{"formula": "B2 Fe2 Hf1", "sg": "I4/mmm", "xc": "ML-DFT-r2SCAN", "bulk modulus [GPa]": 223}